Estimates, from a fitted model

# ML-estimated fundamental gap [eV]; ML-estimated formation enthalpy [eV/atom]; ML-estimated zero-frequency dielectric constant
Sr2ZnMn2S2O2 = 2.07, -2.0, 18.3
Fe1.5Al0.5O3 = 2.25, -2.1, 18.4
Nb3Ba2RbO10 = 3.26, -3.0, 53
Mn0.8Ca0.2SiN2 = 3.46, -1.1, 12.9
CoLa2AsO6 = 1.75, -2.7, 19.1
EuSeO4 [Pnma] = 3.07, -2.1, 10.1
CaZn2Sb1.92As0.08 = 0.26, -0.53, 21.7
MgN2H6Br2 = 5.62, -0.80, 6.3
Hg2GeS4 = 2.18, -0.35, 16.5
La8Sb1.6P0.4S15 = 2.33, -2.0, 19.9
CuRb2H2Cl2 = 3.64, -1.2, 6.0
Mg3PO5F = 8.13, -3.2, 6.9
NbTlO3 = 2.74, -2.3, 87
FeMnTi2S6 = 0.77, -1.2, 23.2
Ga0.7P0.3Se = 2.06, -0.68, 10.4
CsAl0.1W1.9O6 = 3.12, -2.3, 25.1